Surrogate-model predictions

At the ML-predicted r2SCAN level, Zn_Si bound to a nearest-neighbour Si vacancy in TiSi2 (Fddd) (C54) shows a migration barrier of 1.02 eV.